# Estimates from a network trained on simulations

Task: estimate the ML-r2SCAN result for the interface between crystalline W<sub>3</sub>HfN<sub>4</sub> and a-Al<sub>2</sub>O<sub>3</sub>, with 7 interfacial O atoms per nm² (remark: a learned potential made the glass).
Answer: rigid work of separation 3.4 J/m²

Task: estimate the ML-r2SCAN result for the interface between HfRh and a-Al<sub>2</sub>O<sub>3</sub>, with 4.5 interfacial O atoms per nm² (remark: a learned potential made the glass).
Answer: rigid work of separation 3.4 J/m²

Task: estimate the ML-r2SCAN result for the interface between largely disordered AlTc and a-ZrO<sub>2</sub>, with 2 interfacial O atoms per nm² (remark: a learned potential made the glass).
Answer: rigid work of separation 3.2 J/m²

Task: estimate the ML-r2SCAN result for crystalline Mo3WC4 on amorphous HfO2 with 7 O/nm² between them (remark: a learned potential made the glass).
Answer: rigid work of separation 2.7 J/m²

Q: What does ML-r2SCAN give for the interface between crystalline ZnWN<sub>2</sub> and a-ZrO<sub>2</sub> (remark: a learned potential made the glass)?
A: The rigid work of separation is 2.1 J/m².

Q: What does ML-r2SCAN give for the interface between largely disordered Y<sub>3</sub>Mo and a-HfO<sub>2</sub> (remark: a learned potential made the glass)?
A: The rigid work of separation is 4.1 J/m².

Q: What does ML-r2SCAN give for the interface between largely disordered HfPb and a-ZrO<sub>2</sub> (remark: a learned potential made the glass)?
A: The rigid work of separation is 2.5 J/m².

Q: What does ML-r2SCAN give for the interface between crystalline NbTiN<sub>2</sub> and a-Al<sub>2</sub>O<sub>3</sub> (remark: a learned potential made the glass)?
A: The rigid work of separation is 1.3 J/m².

Q: What does ML-r2SCAN give for the interface between largely disordered Tl<sub>3</sub>Ta and a-ZrO<sub>2</sub> (remark: a learned potential made the glass)?
A: The rigid work of separation is 1.1 J/m².

Q: What does ML-r2SCAN give for largely disordered Pb3Ti on amorphous ZrO2 with 2 O/nm² between them (remark: a learned potential made the glass)?
A: The rigid work of separation is 2.1 J/m².

Q: What does ML-r2SCAN give for the interface between largely disordered Ru<sub>3</sub>Sr and a-HfO<sub>2</sub> (remark: a learned potential made the glass)?
A: The rigid work of separation is 3.3 J/m².

Task: estimate the ML-r2SCAN result for the interface between crystalline TaVN<sub>2</sub> and a-ZrO<sub>2</sub> (remark: a learned potential made the glass).
Answer: rigid work of separation 2.5 J/m²